ML-r2SCAN gives a Pd₃W gate electrode on a-ZrO₂ (remark: a learned potential made the glass) a work of separation W_sep without relaxation of 1.25 J m⁻².
ML-r2SCAN+rVV10 and HSE06 gives C₁₆H₁₂CoN₈ (P1̄, No. 2) a static dielectric constant ε0 of 3.65.
ML-r2SCAN with HSE06 band edges predicts that N at the O position in PrLiO₂ (P2₁/c, No. 14) (remark: further charges may be stable; 4f levels left out) has a (0/−) level relative to the valence band maximum of 1.97 eV.
ML-r2SCAN predicts that Ga₂NiZr (Pbam, No. 55) has a bulk modulus K of 144 GPa.
an ML model of a calculation of effective masses (r2SCAN on HSE06's structure, without spin-orbit coupling) gives Dy₂Ba₃O₆ (P4/mmm, No. 123) an avg. mh* of 1.71 mₑ.
ML-r2SCAN with HSE06's shift gives a-SiLaON (27.4 at.% Si, 12.3 at.% La, 34.4 at.% O and 25.9 at.% N) (remark: a learned potential made the glass; this method failed a lab check) an estimated Tauc optical gap of 4.56 eV.
ML-r2SCAN+rVV10 with HSE06 band edges predicts that the Ni(100)/1L α-In₂Se₃ (tetrahedral In down) contact (remark: this method failed a lab check) has a Schottky barrier to the conduction band of 0.23 eV.
ML-r2SCAN predicts that Ag3Sn on AlGaAs2(110) has an interface energy per unit area of 0.75 J m⁻².
ML-r2SCAN+U+rVV10 gives Zn₂KCl₆ (C2, No. 5) an estimated band-gap energy of 0.77 eV.
ML-r2SCAN+rVV10 with HSE06 band edges predicts that Ba at the Cs position in AgCsTe₂ (C2/m, No. 12) (at the chemical potential limit most favorable to the defect) (remark: further charges may be stable) has an E_form (EF at midgap) of 0.76 eV.
ML-r2SCAN+rVV10 predicts that Al₃Sc(111)/Ta-terminated TaN(0001) (tungsten carbide type) (remark: this method failed a lab check) has a W_sep of 4.27 J m⁻².
ML-HSE06 predicts that an Ag self-interstitial in LaAgTe₂ (I4̄2d, No. 122) (remark: further charges may be stable) has a (+/0) level relative to the valence band maximum of 1.62 eV.
ML-r2SCAN+rVV10 predicts that the CuZn(110)/1L ZrNCl contact has an ideal work of separation (unrelaxed) of 0.28 J m⁻².
ML-r2SCAN predicts that the Zr₅Si₃/3C-SiC(001) metal-semiconductor junction has an interface energy per unit area of 1.99 J m⁻².
ML-r2SCAN+rVV10 with HSE06 band edges gives Al₃Sc(111)/C(110) (diamond type) a Schottky barrier to the conduction band of 4.15 eV.
ML-r2SCAN+rVV10 predicts that SrO₁₀ (I2₁3, No. 199) has an electron effective mass m* of 7.4 mₑ.
ML-r2SCAN+rVV10 with HSE06 band edges predicts that Fe on Be's site in Hg4BeSe5 (I-4) (remark: further charges may be stable) has a (0/−) level relative to the valence band maximum of 1.03 eV.
ML-r2SCAN+rVV10 gives In4HgBiS9 (Cm) a formation energy per atom of -0.53 eV/atom.
ML-r2SCAN gives Ti₃MgC₄ (C2/m, No. 12) a bulk modulus K of 212 GPa.
ML-r2SCAN gives the (310) surface of V5Te4 (I4/m) a surface formation energy of 0.37 J m⁻².
ML-r2SCAN predicts that the (001) surface of Ti2TaW (Imma) has a work function of 4.02 eV.
ML-r2SCAN+rVV10 gives a neutral missing Se atom in ZnBa₂Se₂ (P4/nmm, No. 129) (Se-rich limit) a ΔEf of 4.41 eV.
ML-r2SCAN+rVV10 predicts that the (011) surface plane of Tl₂GeTe₄ (P2₁/c, No. 14) has a surface formation energy of 0.25 J m⁻².
ML-r2SCAN+rVV10 predicts that trigonal GeO₂(011̄1) with a RuGe(110) overlayer, coincidence cell 2 (remark: this method failed a lab check) has a W_sep of 1.83 J m⁻².